Estimated by a model fitted to DFT

Formula & Space group & Case & Method & Remark & Result \\
\hline
beta-Ga2O3 & C2/m & vacancy of O next to interstitial vanadium (V, which isn't a vacancy) & estimated HSE06 & - & complex binding energy for (Va_O–vanadiumᵢ)⁺⁴ from Va_O⁺² + vanadiumᵢ⁺² (positive means attraction) -0.99 eV \\
β-Si3N4 & - & vacancy on the N sublattice immediately neighbouring Sn occupying one Si site & ML-HSE06 & shallow levels aren't counted & position of the +3/+1 level above the VBM 0.14 eV \\
WSe2 & - & interstitial Lu atoms [+3], bulk 2H & surrogate HSE06 & - & rate-limiting migration barrier 1.62 eV \\
monoclinic ZrO2 & - & Ba substituting for Zr as a nearest neighbour of Ta occupying one Zr site & ML-estimated HSE06 & - & binding energy for all-neutral constituents 3.25 eV \\
monoclinic HfO2 & - & Ta on Hf's site next to interstitial Be & estimated HSE06 & - & binding energy of the pair in charge state +1 0.37 eV \\
α-quartz SiO2 & - & lithium at a silicon site paired with a copper atom at an interstitial site & estimated HSE06 & - & energy released by the reaction Li_Si(-1) + Cu_i(+1) → Li_Si–Cu_i(0) 3.45 eV \\
SiC & P63mc & Re_C + V_C complex in the +1 charge state, 4H & surrogate r2SCAN & - & energy barrier for diffusion (excluding formation) 5.23 eV \\
wurtzite AlN & - & nearest-neighbor pair of niobium substituting for aluminum and carbon substituting for nitrogen & ML-estimated HSE06 & shallow levels aren't counted & (0/-1) level measured from the valence band maximum 4.74 eV \\
bixbyite In2O3 & Ia-3 & B on In's site next to W on In's site & ML-HSE06 & - & binding energy, neutral complex from neutral partners 0.6 eV \\
sinoite (Si2N2O) & - & V_Si defect immediately neighbouring S substituting for N & surrogate HSE06 & shallow levels aren't counted & transition level above valence band (-1/-2) 3.48 eV \\
bulk hexagonal BN & - & 1NN complex of the C_N substitutional defect with an extra Cl atom between lattice sites & ML-HSE06 & shallow levels aren't counted & transition level above valence band (0/-2) 5.05 eV \\
α-Al2O3 & - & complex of a single C atom replacing O and Cu on the Al sublattice at nearest-neighbour separation & ML-HSE06 & - & equilibrium binding energy at the conduction band's bottom -0.88 eV \\
C & Fd-3m & Mg_C-Te_C pair & ML-HSE06 & shallow levels aren't counted & +1/0 thermodynamic level (from VBM) 2.47 eV \\
c-Si & - & first-neighbour pair formed by an interstitial C atom and Ni at an interstitial site & ML-predicted HSE06 & shallow levels aren't counted & transition level above valence band (0/-1) 0.98 eV \\
zinc-blende ZnTe & - & Mo_i^+1 & estimated r2SCAN & - & long-range migration barrier 0.6 eV \\
cuprite Cu2O & - & Bi interstitial with charge +3 & ML-estimated HSE06 & - & rate-limiting migration barrier 1.06 eV \\
ZnO & - & N_O–V_O pair in the -1 charge state, wurtzite & estimated r2SCAN & - & rate-limiting migration barrier 2.72 eV \\
hexagonal GaN & - & complex of a Te_N substitution and a K interstitial & estimated HSE06 & - & defect-pair binding energy for Te_N(+1) + K_i(+1) → Te_N–K_i(+2) -0.28 eV \\
ZnS & F-43m & interstitial molybdenum diffusion, zinc-blende, charge +2 & ML-estimated HSE06 & - & migration barrier 1.09 eV \\
bixbyite Y2O3 & - & K_i-K_i pair & surrogate HSE06 & - & reaction energy gain for K_i(-1) + K_i(+1) → K_i–K_i(0) 0.58 eV \\
In0.5Ga0.5As, with In and Ga in alternate (001) planes (the real alloy is mostly random) & - & Sn on the In site next to W at a Ga site & estimated HSE06 & - & pair binding energy for a Fermi level at the valence band's top -0.51 eV \\
Hf0.5Zr0.5O2 in hafnia's polar orthorhombic form, with Hf and Zr in alternate (001) planes & - & nearest-neighbor pair of Zn replacing a Zr atom and Ti substituting for Hf & ML-predicted HSE06 & shallow levels aren't counted & ε(0/-1) − E_V 1.12 eV \\
SiGe, ordered as zinc blende (the real alloy is random) & - & P on Ge's site next to interstitial Na & ML-HSE06 & - & association energy for P_Ge(+1) + Na_i(+1) + 2 e⁻ → P_Ge–Na_i(0) 0.24 eV \\
hafnon, HfSiO4 & - & P on Si's site next to Sn on Si's site & estimated HSE06 & shallow levels aren't counted & ε(-1/-3) − E_V 6.03 eV \\